Throughout this document, values are a machine-learned model's estimates of what the named functional would produce, not calculations or measurements. Some random noise has been added.

When the F-Mn pair (F_{i}–Mn_{i}) in ZnTe is treated with ML-predicted HSE06, the binding energy for neutral defects (positive = bound) is about 1.99 eV.
For the Pt-Fe pair (Pt_i–Fe_i) in hafnium orthosilicate (HfSiO4) (I41/amd, tetragonal), we find the ML-predicted HSE06 binding energy E_b (energy cost of separating the pair) for neutral defects to be 1.3 eV.
For Sn on the Mo sublattice immediately neighbouring F occupying one Se site in 1L-MoSe2 (remark: all defects neutral), ML-predicted HSE06 gives the pairwise binding energy as about 2.1 eV.
Our ML-predicted HSE06 estimate of the E_bind (neutral pair from neutral constituents, > 0 is attractive) for Na on Si's site next to interstitial Cu in Si2N2O (Cmc21) is about 7.5 eV.
For reference, the ML-predicted r²SCAN+rVV10 relaxed work of adhesion for a film of Ni(111) on RuO2(110) (rutile structure) with 7.7 Cl atoms per square nanometre at the interface (remark: this method has passed no lab check, and failed one on pairs that react) is 0.4 J/m2.
The ML-predicted HSE06 functional places the cluster binding energy (isolated neutral vacancy and dopants minus the neutral cluster) for a vacancy whose nearest neighbours include three Mg and one Al in diamond-cubic germanium (No. 227) at about 3.70 eV.
Applied to the Ti2In5/Si(001) interface with S substituting for Si (remark: an idealized interface), ML-predicted r2SCAN gives the segregation energy per atom (most stable interface position minus a position inside the semiconductor) as about -3.3 eV.
At the ML-predicted r2SCAN level, the segregation energy per dopant atom for the Ga/SiGe(001) interface with one Nb atom in an interstitial position (remark: an idealized interface) is -1.54 eV.
The ML-predicted r2SCAN functional places the bulk-to-interface transfer energy (dopant energy at the best interface site minus that in the semiconductor) for an extra Cu atom between lattice sites located at the Si(001)/a-Y0.6B0.4O1.5 boundary (remark: an idealized interface; a learned potential made the glass) at about 0.2 eV.
Evaluating the relaxed film-substrate work of separation for Au(001) bonded to MgGa2O4(001) (spinel structure) with Zr at 0.88 monolayer coverage in between (remark: not checked against measurements) with ML-predicted r2SCAN gives about 1.6 J/m2.
System: the a-Y2Zr2O7/Si3Ge(001) heterointerface hosting interstitial Ni (remark: an idealized interface; a learned potential made the glass); functional: ML-predicted r2SCAN; best-site segregation energy (interface minus semiconductor interior): -0.32 eV.
Note on a chlorine–silicon defect pair (Cl(As)–Si(As)) in B3 AlAs: complex binding energy (neutral defects, positive = bound) with ML-predicted HSE06 is 1.5 eV.
The ML-predicted HSE06 value of the binding energy (positive if they attract) (between neutral defects) for the complex formed by As on the N site and a Ru interstitial defect in hexagonal BN is 1.19 eV.
